A machine-learned model estimated all of the following values to approximate the stated functional; they are not calculations or measurements. Some random noise has been added.

The binding energy that surrogate HSE06 hybrid DFT assigns to a pair of adjacent defects in monolayer MoSe$_2$ comprising an added fluorine atom on top of the layer and one lithium atom adsorbed on the sheet (remark: all defects neutral) is 2.91 eV.
Checked the surrogate HSE06 hybrid DFT association energy (neutral defects, energy cost of separating the pair) for the Ru–Ti complex (RuW–TiW) in 2H-WSe2 and got 1.09 eV.
We consider the vacancy-Ni pair (V<sub>O</sub>–Ni<sub>i</sub>) in α-quartz GeO<sub>2</sub>, for which the surrogate HSE06 hybrid DFT pairing energy for neutral defects (positive = bound) is 2.83 eV.
Method: surrogate HSE06 hybrid DFT; property: pair binding energy for neutral defects (isolated defects minus complex); structure: an interstitial Al atom complexed with an interstitial Nb atom in antiferrodistortive O3SrTi; value: 0.9 eV.
For the Na_Si–Bi_C pair in zinc blende SiC, the surrogate HSE06 hybrid DFT binding energy (isolated defects minus complex) for neutral pair from neutral constituents is 4.4 eV.
As for the Mn-Co pair (Mn_N–Co_i) in sinoite (disilicon dinitride oxide), the binding energy (energy released on pairing) for neutral defects with surrogate HSE06 hybrid DFT comes out at about 4.30 eV.
The entry for a defect pair in monolayer MoS$_2$ with a single tantalum adatom next to phosphorus substituting for S records the surrogate HSE06 hybrid DFT defect-pair binding energy (all species neutral, positive for attraction) as 0.7 eV.
For reference, the surrogate HSE06 hybrid DFT binding energy (positive if they attract) (between neutral defects) for a vacancy of Se next to Ba on W's site in 2H-WSe2 (P63/mmc) is 3.0 eV.
Surrogate HSE06 hybrid DFT puts the binding energy (positive if they attract) (between neutral defects) for a C-on-O substitution paired with a Zr-on-Al substitution in alpha-aluminum oxide (No. 167) at 4.5 eV.
In the surrogate HSE06 hybrid DFT description of the indium vacancy paired with rhenium substituting for gallium (V_In–Re_Ga) in IGZO (No. 10, chemically ordered alloy), the binding energy (positive if they attract) (between neutral defects) is about 2.9 eV.
